Machine-learned estimates follow: all values approximate what the named method would give, and none is a calculation or measurement. Some random noise has been added.

For Br at a site normally held by O and interstitial Cr side by side in TiO2 (P42/mnm), we find the ML-predicted HSE06 association energy (energy released on pairing, with all species neutral) to be -0.2 eV.
When a complex of Sb occupying one O site and a single Al interstitial at nearest-neighbour separation in ZnO (P63mc) is treated with ML-predicted HSE06, the pair dissociation energy (energy needed to split the neutral pair into isolated neutral defects) is 1.7 eV.
Within the ML-predicted HSE06 approximation, the binding energy (cost of moving the two defects far apart, all species neutral) for a single Zr atom replacing Zn next to the Pt_Zn substitutional defect in ZnS takes the value 2.3 eV.
The entry for monolayer WSe2 with an added Pt atom on top of the layer sitting right next to an added Ni atom on top of the layer (remark: all defects neutral) records the ML-predicted HSE06 binding energy as about 2.5 eV.
[ML-predicted HSE06] The binding energy (separated minus paired, all defects neutral) for P at a site normally held by Se and an extra Ta atom on the monolayer side by side in monolayer MoSe2 is 1.94 eV.
